Estimated by a model fitted to DFT

Fm-3m CdF2(110) on Cmcm Ta3N5(001) | ML-predicted r2SCAN+rVV10 | work of separation per unit area 1.94 J m⁻²
P6/mmm HfB2(11-20) on P4/mbm KAlF4(001) | ML-predicted r2SCAN+rVV10 (remark: this method failed a lab check: work of separation) | work of separation per unit area 0.61 J m⁻²
Rh2P(111) grown on Pr2O2S(0001) | ML-predicted r2SCAN+rVV10 (remark: this method failed a lab check: work of separation) | work of separation per unit area 1.62 J m⁻²
NiAl(110) bonded to Ti-terminated Ti2AlC(0001) (211 MAX type) | ML-predicted r2SCAN+rVV10 (remark: this method has passed no lab check, and failed one on pairs that react) | interface separation energy 4.23 J m⁻²
Fm-3m TaN(100) on P-3m1 CaCd2P2(0001) | ML-predicted r2SCAN+rVV10 (remark: this method failed a lab check: work of separation) | work of separation per unit area 0.97 J m⁻²
Pt(100) grown on NaLuS2(0001) | ML-predicted r2SCAN+rVV10 (remark: this method failed a lab check: work of separation) | work of separation per unit area 0.66 J m⁻²
Pm-3m TbMg(110) on P42/mnm IrO2(101) | ML-predicted r2SCAN+rVV10 | work of separation per unit area 5.32 J m⁻²
Pb(001) on Al2O3(100) (β-gallia structure) | ML-predicted r2SCAN+rVV10 (remark: this method failed a lab check: a work of adhesion's change between two substrates) | interface separation energy 0.36 J m⁻²
F-43m AgI(100) on P41212 TeO2(101) | ML-predicted r2SCAN+rVV10 | work of separation per unit area 0.37 J m⁻²
Pt(111) bonded to PtCoO2(11−20) (delafossite type) | ML-predicted r2SCAN+rVV10 (remark: this method has passed no lab check, and failed one on pairs that react) | interface separation energy 2.46 J m⁻²
I4/mcm Ni2B(110) on P-3m1 CaMg2Bi2(0001) | ML-predicted r2SCAN+rVV10 (remark: this method failed a lab check: work of separation) | work of separation per unit area 2.59 J m⁻²
Hf(0001) bonded to Sr-terminated SrZrO3(101) (orthorhombic perovskite type) | ML-predicted r2SCAN+rVV10 (remark: this method failed a lab check: a work of adhesion's change between two substrates) | interface separation energy 1.4 J m⁻²